These calculated values have been blurred a little, so none is exact

β-Ga2O3, complex of one Li atom in place of a host Ga atom and Li on the Ga sublattice at nearest-neighbour separation
functional: approximate HSE06
remark: the host may rearrange around Li_Ga–Li_Ga(+2)
defect-pair binding energy for Li_Ga(+1) + Li_Ga(+1) → Li_Ga–Li_Ga(+2): 1.91 eV

4H-SiC, vacancy on the C sublattice directly beside the Mg-on-Si substitution
functional: approximate HSE06
binding energy in the neutral charge state: 4.8 eV

La2O3 (P-3m1), W interstitial, q = +6, hexagonal
functional: approximate r2SCAN
long-range migration barrier (within the (0 0 1) plane): 1.88 eV

ZnSe, Cu on interstitial sites with charge +1, zinc-blende
functional: approximate HSE06
migration barrier (in all three dimensions): 0.01 eV

rhombohedral YOF, interstitial Br in the +1 charge state
functional: approximate HSE06
kinetic barrier to long-range diffusion (in all three dimensions): 1.8 eV

HfZrO4 (Pc), nearest-neighbour pair of C occupying one O site and one Sr atom in place of a host Hf atom, an ordered alloy
functional: approximate HSE06
association energy for C_O(0) + Sr_Hf(-2) → C_O–Sr_Hf(-2): 0.8 eV

α-quartz SiO2 (P3221), first-neighbour pair formed by substitutional Hf on the Si site and substitutional Al on the Si site
functional: approximate HSE06
remark: the host may rearrange around Al_Si–Hf_Si(+1)
transition level above valence band (+1/0): 0.09 eV

α-Al2O3, complex of Ge at an Al site and substitutional La on the Al sublattice
functional: approximate HSE06
remark: some electrons of Ge_Al–La_Al(-3) may be the host's own
ε(-1/-3) referenced to the valence band edge: 7.57 eV

zinc-blende SiGe (F-43m), B substituting for Ge paired with a missing Si atom, an ordered alloy
functional: approximate HSE06
-1/-2 thermodynamic level (from VBM): 0.66 eV

CaF2, Al interstitial in the +3 charge state, fluorite-type
functional: approximate HSE06
remark: 2 of the search's elastic bands or relaxations gave no result, which could hide a lower path
migration barrier (in all three dimensions): 1.75 eV

rutile GeO2, In on Ge moving with a neighbouring V_Ge with charge -5
functional: approximate r2SCAN
remark: The guest and the vacancy have formal charges of one sign, so they may repel, and be kept together only by the definition
diffusion barrier (along [1 -1 0]): 2.48 eV

TaC, Ni on the Ta site paired with a Ta vacancy, rock-salt
functional: approximate r2SCAN
migration barrier (in all three dimensions): 4.09 eV

C (Fd-3m), interstitial In atoms in charge state +1, diamond-cubic
functional: approximate r2SCAN
remark: In r2SCAN a form with the displaced host atom further from the guest, or the host further rearranged, lies up to 0.6 eV below the lowest compact form; At the highest saddle the closed shell isn't the lowest electronic state; If the spin changes on the way, to 2 unpaired electrons, the barrier in r2SCAN could be as low as 4.68 eV; If the spin changes on the way, to 2 unpaired electrons, the barrier in HSE06 could be as low as 4.81 eV
rate-limiting migration barrier (in all three dimensions): 4.77 eV

wurtzite ZnO, Sn at a site normally held by Zn directly beside the S-on-O substitution
functional: approximate HSE06
binding energy (positive if they attract) (Fermi level at the conduction band's bottom): 0.18 eV

rock-salt MgO, substitutional N on the O sublattice next to a vacancy on the O site
functional: approximate HSE06
remark: N_O–v_O(+5) may not be converged
+5/+2 level, VBM-referenced: -0.19 eV

monoclinic HfO2, +1 state of F on O moving with a neighbouring V_O
functional: approximate HSE06
energy barrier for diffusion (excluding formation) (within the (1 0 0) plane): 3.25 eV

BeO (P63mc), vacancy-mediated Na diffusion, wurtzite, on Be's site, paired with a vacancy of Be, charge -3
functional: approximate r2SCAN
remark: The guest and the vacancy have formal charges of one sign, so they may repel, and be kept together only by the definition
migration barrier (within the (0 0 1) plane): 1.45 eV

monoclinic ZrO2, Ga_Zr substitution paired with nitrogen replacing an oxygen atom
functional: approximate HSE06
+4/+3 ionization level above the VBM: 0.64 eV

Rh (Fm-3m), Cu_Rh-V_Rh pair, fcc
functional: approximate r2SCAN
migration barrier (in all three dimensions): 1.43 eV

cubic InP (F-43m), Cd replacing an In atom next to a Si atom occupying an In site
functional: approximate HSE06
binding energy associated with Cd_In(-1) + Si_In(+1) → Cd_In–Si_In(0): 0.25 eV

zinc-blende GaAs, H interstitial
functional: approximate HSE06
ε(+1/-1) referenced to the valence band edge: 0.37 eV

silicon, As(Si) diffusing via V(Si) carrying total charge -1, unpaired electrons: 2
functional: approximate r2SCAN
remark: If the spin changes on the way, to 0 unpaired electrons, the barrier in r2SCAN could be as low as 1.15 eV; If the spin changes on the way, to 0 unpaired electrons, the barrier in HSE06 could be as low as 1.19 eV
diffusion barrier (in all three dimensions): 1.23 eV

bulk 2H-MoS2, rhenium atom occupying a molybdenum site beside fluorine in place of one sulfur atom
functional: approximate HSE06
+1/0 charge-state transition energy above the VBM: -0.07 eV

AlAs (F-43m), beryllium hopping via vacancies, zinc-blende, on Al's site, paired with a vacancy of Al, charge -4
functional: approximate r2SCAN
remark: The guest and the vacancy have formal charges of one sign, so they may repel, and be kept together only by the definition
diffusion barrier (in all three dimensions): 2.34 eV